Crystal & Symmetry & System & Theory & Remark & Result \\
\hline
CaTi$_{3}$Si$_{4}$O$_{12}$ & No. 5 & - & ML-hybrid DFT (HSE06) & - & predicted band gap 1.9 eV \\
ordered Zn$_{0.5}$Hg$_{0.5}$S & No. 156 & Hg and Zn on each other's sites, charge: 0 & ML-DFT (r2SCAN) & - & energy to exchange two nearby atoms -0.1 eV \\
K(110) on Al-ended AlB$_{2}$(0001) & - & - & ML-r²SCAN+rVV10 & this method failed a lab check & work of separation 1.1 J/m² \\
FeBiSr$_{2}$O$_{6}$ & No. 87 & - & ML-r²SCAN+U & without LO-TO splitting & highest zone-center phonon 666 cm⁻¹ \\
non-crystalline SiTiO$_{x}$ (Si:Ti = 89:11) & - & - & ML-DFT (r2SCAN) & a learned potential made the glass & static dielectric constant 4.3 \\
Pb(001) on Mg$_{2}$SiO$_{4}$(100) & - & - & ML-r²SCAN+rVV10 with HSE06 band edges & - & electron barrier 3.6 eV \\
AlAu$_{5}$Ba$_{4}$ & No. 107 & - & ML-DFT (r2SCAN) & - & plasma frequency 3.0 eV \\
tetragonal Ba$_{2}$HfS$_{4}$(001) with a trigonal CaMg$_{2}$Sb$_{2}$(0001) overlayer & - & - & ML-r²SCAN+rVV10 & this method failed a lab check & work of separation 0.7 J/m² \\
non-crystalline GaAsSbTeSe (atomic ratio Ga:As:Sb:Te:Se = 12:13:29:17:29) & - & - & an ML model of a learned potential & - & density 5.4 g/cm³ \\
Ag(001) on CuAlO2(01−12) (delafossite structure) & - & - & ML-r²SCAN+rVV10 with HSE06 band edges & - & electron barrier 1.4 eV \\
TaSe$_{2}$/1L GaS contact & - & - & ML-r²SCAN+rVV10 with HSE06 band edges & this method failed a lab check & electron barrier 1.9 eV \\
AuB3N4 & Pmn21 & - & ML-HSE06 with spin-orbit coupling where it matters, averaged at 300 K, over all directions & - & mean hole mass in HSE06 0.6 mₑ \\